Rough figures, taken from calculations and perturbed at random.

Within the approximate HSE06 approximation, the transition level (−1/+1) below Ec for a carbon-on-oxygen substitution paired with a nitrogen-on-oxygen substitution in β-Ga2O3 (C2/m) takes the value 1.3 eV.
The short answer is that the approximate HSE06 transition level (−3/−1) below Ec for an oxygen-on-nitrogen substitution in beta-Si3N4 (P6_3/m) (remark: the host may rearrange around O_N(-1); the host may rearrange around O_N(-3); some electrons of O_N(-3) may be the host's own) is about 0.4 eV.
[approximate HSE06] The transition level (−2/0) below Ec for Be on Al's site next to Ge on Al's site in wurtzite AlN (P63mc) is 0.4 eV.
The approximate HSE06 prediction for the double acceptor level (−2/−1) below Ec of B on Si's site next to a vacancy of Ge in zinc-blende SiGe (F-43m, an ordered alloy) (remark: B_Si–v_Ge(-1) can rearrange into a lower defect; B_Si–v_Ge(-2) can rearrange into a lower defect) is -0.37 eV.
Within approximate HSE06, the transition level (−2/0) below Ec for a beryllium-on-gallium substitution paired with a gallium vacancy defect in monoclinic Ga2O3 (remark: Be_Ga–v_Ga(0) can rearrange into a lower defect; Be_Ga–v_Ga can rearrange into a lower defect) comes to about 2.79 eV.
For a system consisting of O on P's site next to interstitial H in zinc-blende GaP (F-43m), the approximate HSE06 transition level (0/+2) below Ec is about 2.0 eV.
Within approximate HSE06, the transition level (−3/−1) below Ec for an aluminum-on-magnesium substitution paired with a boron-on-magnesium substitution in cubic MgO (Fm-3m) (remark: Al_Mg–B_Mg(-1) has rearranged away from the named sites; Al_Mg–B_Mg(-3) can rearrange into a lower defect; Al_Mg–B_Mg(-3) has rearranged away from the named sites; the host may rearrange around Al_Mg–B_Mg(-3); some electrons of Al_Mg–B_Mg(-3) may be the host's own; Al_Mg–B_Mg can rearrange into a lower defect) comes to 0.3 eV.
In the approximate HSE06 description of a zirconium-on-lanthanum substitution paired with an oxygen self-interstitial in hexagonal La2O3, the double donor level (+1/+2) below Ec is 4.96 eV.
Entry for a substitutional indium dopant paired with a substitutional sulfur dopant in diamond-cubic Ge (Fd-3m) (remark: a level of In_Ge–S_Ge(-1) may be missing): approximate HSE06 acceptor level (−1/0) below Ec = about 0.33 eV.
Approximate HSE06 transition level (+1/+3) below Ec for a gallium-on-zinc substitution paired with a tin-on-zinc substitution in wurtzite ZnO: about 0.59 eV.
The approximate HSE06 prediction for the transition level (−1/+1) below Ec of a nitrogen-on-oxygen substitution paired with a strontium-on-lanthanum substitution in rhombohedral perovskite LaAlO3 (remark: the host may rearrange around N_O–Sr_La(+1)) is 4.2 eV.
[approximate HSE06] The transition level (−2/0) below Ec for F on O's site next to interstitial N in monoclinic HfO2 (P21/c) (remark: F_O–N_i(-2) can rearrange into a lower defect; F_O–N_i can rearrange into a lower defect) is 2.15 eV.
What does approximate HSE06 give for the transition level (−2/0) below Ec of a nitrogen-on-oxygen substitution paired with a nitrogen-on-oxygen substitution in rhombohedral LaAlO3? about 2.70 eV.
Density functional theory with approximate HSE06 puts the triple acceptor level (−3/−2) below Ec for a zirconium-on-aluminum substitution paired with an aluminum vacancy defect in wurtzite AlN (remark: at or just beyond a band edge in HSE06) at about -0.12 eV.
The entry for a fluorine-on-oxygen substitution paired with a fluorine-on-oxygen substitution in alpha-quartz SiO2 (P3_221) records the approximate HSE06 transition level (−2/0) below Ec as 0.5 eV.
